Within ML-r2SCAN+rVV10 with HSE06 band edges, single-layer MoSSe (S side down) contacted by VSe2 (remark: this method failed a lab check) is found to have an electron barrier of 0.77 eV.
single-layer WSi2N4 contacted by Rh(111) was studied in ML-r2SCAN+rVV10 with HSE06 band edges (remark: this method failed a lab check), where its electron barrier equals 1.37 eV.
single-layer WS2 contacted by ZrSiS was studied in ML-r2SCAN+rVV10 with HSE06 band edges (remark: this method failed a lab check), where its electron barrier equals 1.09 eV.
Within ML-r2SCAN+rVV10 with HSE06 band edges, single-layer phosphorene contacted by HfN(100) (remark: this method failed a lab check) is found to have an electron barrier of 0.20 eV.
single-layer ZrS2 contacted by Pd(100) was studied in ML-r2SCAN+rVV10 with HSE06 band edges (remark: this method failed a lab check), where its electron barrier equals 0.63 eV.
single-layer h-BN contacted by Sn(100) was studied in ML-r2SCAN+rVV10 with HSE06 band edges (remark: this method failed a lab check), where its electron barrier equals 2.83 eV.
single-layer Bi2Se3 contacted by Sb(01-12) was studied in ML-r2SCAN+rVV10 with HSE06 band edges (remark: this method failed a lab check), where its electron barrier equals -0.73 eV.
Within ML-r2SCAN+rVV10 with HSE06 band edges, monolayer InSe on W(100) (remark: this method failed a lab check) is found to have an electron barrier of 1.06 eV.
Within ML-r2SCAN+rVV10 with HSE06 band edges, monolayer BiOI on Ca2N (remark: this method failed a lab check) is found to have an electron barrier of -0.73 eV.
Within ML-r2SCAN+rVV10 with HSE06 band edges, single-layer arsenene contacted by VN(100) (remark: this method failed a lab check) is found to have an electron barrier of 0.35 eV.
monolayer SnSe on NiSi2(111) was studied in ML-r2SCAN+rVV10 with HSE06 band edges (remark: this method failed a lab check), where its electron barrier equals 0.82 eV.
Within ML-r2SCAN+rVV10 with HSE06 band edges, single-layer SnS contacted by AuIn2(111) (remark: this method failed a lab check) is found to have an electron barrier of 0.83 eV.